These notes report only estimates from a machine-learned model of what the named methods would give, not calculations or measurements. Some random noise has been added.

The surrogate r²SCAN+rVV10 work of separation (relaxed separated slabs minus the joined interface, per unit area, with the impurity on its preferred side) for Ba(110)/MgSiN2(100) (β-NaFeO2 type) with H at an areal density of 8.3 nm^-2 between film and substrate (remark: this method failed its lab check) is 1.6 J m⁻².
In the surrogate r²SCAN+rVV10 description of Nb(110) bonded to Ta2C(0001) (anti-CdI2 type) with O at 10.8 atoms per nm² in between (remark: this method has passed no lab check, and failed one on pairs that react), the relaxed interfacial work of separation is 3.00 J m⁻².
For Nb(110) on Al2O3(11-20) (corundum structure) with 0.40 ML of B trapped beneath the film (remark: not checked against measurements), the relaxed separation work at the surrogate DFT (r2SCAN) level of theory is 1.4 J m⁻².
For the relaxed adhesion energy (work per area to split the interface, minimized over which surface keeps the impurity) for Pd(111)/SrSnO3(001) (orthorhombic perovskite type) with 2/3 ML of N between film and substrate (remark: not checked against measurements), the surrogate DFT (r2SCAN) value is 0.1 J m⁻².
We consider Rh(001) deposited over a sheet density of 1.2e15 N atoms per cm² on ZnGa2O4(001) (spinel type) (remark: not checked against measurements), for which the surrogate DFT (r2SCAN) relaxed separation energy per unit area is 0.1 J m⁻².
Next is NiAl(110) in contact with V2C(111) (ζ-Fe2N type) across an interface containing 2.2 S atoms per square nanometre (remark: this method has passed no lab check, and failed one on pairs that react), where surrogate r²SCAN+rVV10 puts the work of separation after relaxation at 2.0 J m⁻².
With the surrogate r²SCAN+rVV10 functional, the relaxed separation work (lower of the values for leaving the impurity on the film or on the substrate) for CuAu(101) on WO2(100) (tugarinovite type) with 7.2 atoms of C per square nanometre where the two meet (remark: this method has passed no lab check, and failed one on pairs that react) works out to 1.2 J m⁻².
Q: What is the surrogate r²SCAN+rVV10 relaxed interfacial work of separation for the TiN(001)/TaN(001) (rock salt structure) junction incorporating N at 9.1 atoms per nm² (remark: this method has passed no lab check, and failed one on pairs that react)? A: 2.3 J m⁻².
